Q: What does ML-r2SCAN with HSE06 band edges give for N vacancy in CaZn2WN4 (Pmn21) (in the growth that favours it most) (remark: further charges may be stable)?
A: The defect formation energy E^f for a mid-gap Fermi level is 1.74 eV.